Values estimated by a neural network for possibly hypothetical materials:

When Li replacing Sr in strontium gold sulfide SrAu2S2 (I4_1/amd, tetragonal) (at the allowed chemical potentials that minimize its formation energy) is calculated with ML-r2SCAN+rVV10 with HSE06 band edges (remark: further charges may be stable), the formation energy with Fermi level at valence band top (charge -1) is 1.5 eV. When Se replacing P in Be2Si2AsP3 (C2, monoclinic) (at the allowed chemical potentials that minimize its formation energy) is calculated with ML-r2SCAN with HSE06 band edges (remark: further charges may be stable), the formation energy with Fermi level at valence band top (charge -1) is 3.9 eV. We ran ML-r2SCAN with HSE06 band edges on S replacing F in LiHo3Ge2O8F2 (C2/c, monoclinic) (at the allowed chemical potentials that minimize its formation energy) (remark: further charges may be stable) and found that its formation energy with Fermi level at valence band top (charge -1) is 5.4 eV. We ran ML-r2SCAN with HSE06 band edges on Fr vacancy in Fr3ScS3 (C2/m) (in the growth that favours it most) (remark: further charges may be stable) and found that its formation energy with Fermi level at valence band top (charge -1) is 2.3 eV. When P replacing Se in ZrSe3 (zirconium triselenide) (P2_1/m, monoclinic) (at the allowed chemical potentials that minimize its formation energy) is calculated with ML-r2SCAN+rVV10 with HSE06 band edges (remark: further charges may be stable), the formation energy with Fermi level at valence band top (charge -1) is 1.7 eV. We ran ML-r2SCAN with HSE06 band edges on a vacancy on the S sublattice in lithium niobium sulfide LiNbS2 (P6_3/mmc, hexagonal) (at the allowed chemical potentials that minimize its formation energy) (remark: further charges may be stable) and found that its formation energy with Fermi level at valence band top (charge -1) is 2.4 eV. When a vacancy on the Zn sublattice in Zn2SeS (R3m, rhombohedral) (at the allowed chemical potentials that minimize its formation energy) is calculated with ML-r2SCAN with HSE06 band edges (remark: further charges may be stable), the formation energy with Fermi level at valence band top (charge -1) is 2.6 eV. We ran ML-r2SCAN with HSE06 band edges on a native Rb interstitial in rubidium potassium palladium fluoride Rb2KPdF6 (I4/m, tetragonal) (at the allowed chemical potentials that minimize its formation energy) (remark: further charges may be stable) and found that its formation energy with Fermi level at valence band top (charge -1) is 5.9 eV. When a vacancy on the O sublattice in GeO2 (germanium dioxide) (I-42d, tetragonal) (at the allowed chemical potentials that minimize its formation energy) is calculated with ML-r2SCAN+rVV10 with HSE06 band edges (remark: further charges may be stable), the formation energy with Fermi level at valence band top (charge -1) is 6.3 eV. We ran ML-r2SCAN with HSE06 band edges on interstitial H in DyPSe4 (P2_12_12, orthorhombic) (at the allowed chemical potentials that minimize its formation energy) (remark: further charges may be stable) and found that its formation energy with Fermi level at valence band top (charge -1) is 2.9 eV. We ran ML-r2SCAN with HSE06 band edges on Zn replacing Li in Li2O (lithium oxide) (Fm-3m, cubic) (at the allowed chemical potentials that minimize its formation energy) (remark: further charges may be stable) and found that its formation energy with Fermi level at valence band top (charge -1) is 9.3 eV. We ran ML-r2SCAN with HSE06 band edges on a native O interstitial in Ca16HfSi7O32 (Pmmn, orthorhombic) (at the allowed chemical potentials that minimize its formation energy) (remark: further charges may be stable) and found that its formation energy with Fermi level at valence band top (charge -1) is 4.5 eV.